Machine-learning estimates, not calculations

compound	functional	remark	work of separation [J/m²]
CuAu(101) in contact with Li2O(110)	estimated r2SCAN+rVV10	this method failed a lab check: a work of adhesion's change between two substrates	1.2
trigonal SnS2(0001) with a 6H SiC(0001)B overlayer	estimated r2SCAN+rVV10	-	1.1
P42/mnm NiF2(100) on P-3m1 SrMg2N2(0001)	estimated r2SCAN+rVV10	-	1
triclinic HfZrO4(101) [baddeleyite (-101)] with an orthorhombic ZrSi(001) overlayer	estimated r2SCAN+rVV10	this method failed a lab check: work of separation	1.8
cubic SrF2(110) with an orthorhombic Ni2Si(001) overlayer	estimated r2SCAN+rVV10	this method failed a lab check: work of separation	0.7
Pm-3m Ni3Ge(100) on Pm-3m SmRh(110)	estimated r2SCAN+rVV10	-	3.6
I4/mcm Ta2B(001) on Fm-3m Th(100)	estimated r2SCAN+rVV10	-	3.2
I41md TaP(103) on Cmcm ZrSi2(021)	estimated r2SCAN+rVV10	-	2.1
orthorhombic FeAl3Si2(100) with a tetragonal TaMoN(001) overlayer	estimated r2SCAN+rVV10	-	1.5
cubic VFeSb(110) with a rhombohedral RbLuO2(0001) overlayer	estimated r2SCAN+rVV10	-	0.5
orthorhombic Ba5Sb4(100) with a rutile-type IrO2(110) overlayer	estimated r2SCAN+rVV10	this method failed a lab check: work of separation	2.5
α-B6O(0001) with a cubic SrHg(100) overlayer	estimated r2SCAN+rVV10	this method failed a lab check: work of separation	2.2